ML estimates for possibly hypothetical materials (not simulated directly).

Q: What does ML-DFT-r2SCAN give for monoclinic ZnAu$_{2}$Hf$_{8}$ (#12)?
A: The lowest of the three principal unscreened plasma energies is 2.0 eV.

Task: estimate the ML-r2SCAN shifted to the HSE06 gap result for tetragonal MgCa$_{4}$O$_{5}$ (#87).
Answer: direct-transition absorption onset at α = 1 × 10⁴ cm⁻¹ 6.0 eV

Task: estimate the ML-r2SCAN+U result for cubic Ni$_{6}$GeO$_{8}$ (#225).
Answer: energy gain of the FM state over the most stable alternative spin configuration -91 meV per magnetic atom

Task: estimate the ML-r2SCAN+U shifted to the HSE06 gap result for NaCrCdPdF9 (P42nm).
Answer: RI at 589 nm (polarization ⊥ c) 1.7